# Values estimated by a neural network for real and hypothetical materials (not calculations)

When SbAsTe3 [Pmn21, No. 31] is calculated with ML-evGW0, the predicted Eg is 0.54 eV.

When a dilute Ir solute in Ta (tantalum) [Im-3m, No. 229] is calculated with ML-r2SCAN, the solution energy E_sol (elemental solute reference) is -1.91 eV.

We ran ML-r2SCAN+rVV10 with HSE06 band edges on Fm-3m ScSb(100) on P-421m BaS3(001) (remark: this method failed a lab check) and found that its barrier height ΦBn is 0.63 eV.

When F_O in CaO2 (calcium peroxide) [C2/c, No. 15] is calculated with ML-r2SCAN with HSE06 band edges (remark: further charges may be stable), the (0/-1) level relative to the valence band maximum is 1.75 eV.

When InYO3 [Ibca, No. 73] is calculated with ML-r2SCAN, the αV/3 at 300 K is 6.3 10⁻⁶/K.

When LiNi6Sn4 [P-6m2, No. 187] is calculated with ML-r2SCAN, the r2SCAN plasma frequency is 3.44 eV.

When the (150) surface of RuAlSb [Cmce] is calculated with an ML model of the study of adsorption in HSE06+D4 (starting from r2SCAN's structures), the ΔE_ads(CO) at the HSE06-D4 level is -1.89 eV.

When LaCrO4 [R3] is calculated with ML-HSE06, the predicted Eg is 2.19 eV.

We ran ML-RPBE on the (113) surface of MgRh5Si [P4/mmm] and found that its DFT-RPBE adsorption energy E_ads of H is -0.61 eV.

We ran ML-r2SCAN on YPd2Pt3 [P6/mmm] and found that its bare plasma frequency ωpl is 5.00 eV.

We ran ML-r2SCAN with hybrid band edges on the a-Sc2Zn2O5/4H-SiC heterojunction (remark: a learned potential made the glass; this method failed a lab check) and found that its electron barrier height is -0.48 eV.

When La2SeS2 [Immm, No. 71] is calculated with ML-r2SCAN, the optical permittivity ε_opt is 5.46.

We ran ML-r2SCAN on amorphous Al0.68Si0.32O1.38N0.19 (remark: a learned potential made the glass) and found that its predicted band gap including tail states is 3.66 eV.

When Ce6HfAl2In2C5 [Pm, No. 6] is calculated with ML-r2SCAN, the predicted Eg is 0.00 eV.

We ran ML-r2SCAN on neutral v_Se in AgMg2AlSe4 [I-4, No. 82] (Se-rich) and found that its formation enthalpy is 3.38 eV.

We ran ML-r2SCAN+rVV10 on amorphous Nb2O5-ZrO2-La2O3 (40.3 mol% Nb2O5 and 3.6 mol% La2O3, balance ZrO2) (remark: a learned potential made the glass) and found that its density (d) is 4.96 g/cm3.